Predictions of a model fitted to DFT (not simulated directly):

Cs₂F₅Ga in P4/mmm
functional: ML-r2SCAN
electron density of states mass: 0.57 m_e

K2Np2ZnAg4PdBr22 in P-1
functional: ML-r2SCAN+rVV10
distance to the next conduction band of its spin: 0.06 eV

Ca₃Cl₈K₂ in C2/m
functional: ML-r2SCAN+rVV10
magnetic moment: 0.000 μB per atom

Bi8CuSi7O28 in P1
functional: ML-r2SCAN
magnetic moment: 0.027 μB per atom

Pt₅Te in Cmmm
functional: ML-r2SCAN
reflectance (650 nm): 65.2 %

BaS₅Sn₄ in Immm
functional: ML-r2SCAN+rVV10
predicted least direct gap slope with log volume: 3.19 eV

AgMgSe₃Y in P2₁/c
functional: ML-r2SCAN
electron mass (along c): 0.61 m_e

CrK₃S₈Ta₆Te₄ in Pnma
functional: ML-r2SCAN+rVV10
magnetisation: 0.008 T

Co₁₂Fe₁₇MoZr₄ in P4
functional: ML-r2SCAN
daylight through a 10 nm film: 18.0 %

Bi₂CaIr₈ in C2/m
functional: ML-r2SCAN
plasmonic quality −ε1/ε2 at 633 nm: 0.10

As₇Ir₇La₇Na₉O₄₉P in P312
functional: ML-PBEsol+U
largest longitudinal d: 4.4 pC/N

As₂FeMnSr in I4̄m2
functional: ML-r2SCAN
lowest plasma frequency: 0.36 eV

Cu2CaGeSe4 in I-42m
functional: ML-r2SCAN
mean phonon frequency: 144 cm-1

MoTi₂ in I4/mcm
functional: ML-r2SCAN
lead of parallel spins over the best other order: -2 meV per magnetic atom

Ba₂PdSn₃ in P6/mmm
functional: ML-r2SCAN
volume: 32.9 Å³ per atom

TiMnCo2Pt2In2 in P-4m2
functional: ML-r2SCAN
magnetisation: 0.572 T

Ge2S2Se6 in P21/c, Se vacancy, in the growth that favours it most
functional: ML-r2SCAN+rVV10 with HSE06 band edges
remark: further charges may be stable
formation energy with Fermi level at valence band top (charge +2): 0.74 eV

C₃Ni₂ in Pnnm
functional: ML-r2SCAN
elastic constant (C11): 339 GPa

Ge₂MgO₅ in C2/c
functional: ML-r2SCAN
r2SCAN gap without the coupling: 3.31 eV

BaO₃Sn₂ in C2/c, vanadium substitutional on tin
functional: ML-HSE06
remark: further charges may be stable
transition level below conduction band (0/-1): 0.01 eV

B₅Co₂PtSe₂ in Im3̄m
functional: ML-r2SCAN
reflectance (dip in reflectance): 38.5 %

Ba₃Cu₂F₁₆Tl₂ in P2₁
functional: ML-r2SCAN shifted to the HSE06 gap
refractive index at 589 nm: 1.59

Ag₂PdZn₃ in Cmmm
functional: ML-r2SCAN
cohesive energy with spin-orbit coupling: 2.61 eV/atom

Ni3TiO5 in P-1
functional: ML-r2SCAN+rVV10
magnetisation: 0.002 T